# Properties predicted by machine learning for known or invented materials

Calculations on a neutral Ga vacancy in HgVGa2 [P63/mmc] (Ga-rich) with ML-DFT (r2SCAN) yield an E_f of 0.99 eV. With ML-r2SCAN+rVV10 with HSE06 band edges, we obtain for cubic Ir(111)/trigonal CaMg2N2(0001) (remark: this method failed a lab check) a barrier height Φ_Bn of 2.69 eV. Calculations on SbIrP(100) [F-43m] with ML-DFT (r2SCAN) yield a surface energy per unit area of 0.68 J/m2. Calculations on the point defect Zn_Sc in ScTaO4 [Pnc2] with ML-r2SCAN with HSE06 band edges (remark: further charges may be stable) yield an E(0/−1) - E_VBM of 1.13 eV. With ML-DFT (r2SCAN), we obtain for Cs2KIn3F12 [R-3m] an electronic dielectric constant of 2.12. With ML-r2SCAN+rVV10, we obtain for CaPbSe2 [P4/mmm] a m_h of 0.150 mₑ. Calculations on the point defect F_S in ThOS [P4/nmm] with ML-DD-RSH-CAM (remark: further charges may be stable) yield an E(+1/0) - E_VBM of 2.36 eV. Calculations on the point defect Va_Fe^0 in Fe2LaPrO6 [Fm-3m] (Fe-rich) with ML-DFT (r2SCAN) yield an E_f of 5.69 eV.